Task: estimate the ML-r2SCAN+rVV10 result for KGeAsS3 [P21/m].
Answer: formation energy from the elements -0.60 eV/atom

Task: estimate the ML-r2SCAN+U result for NiPtSbO6 [P42nm].
Answer: plasma energy ħω_p 0.72 eV

Task: estimate the ML model of an optimally tuned hybrid with spin-orbit coupling result for SrGeN2 [I-42d].
Answer: estimated E_gap 4.22 eV

Task: estimate the ML-r2SCAN result for the NbN/Ge(111) metal-semiconductor junction.
Answer: energy per unit interface area 0.72 J/m^2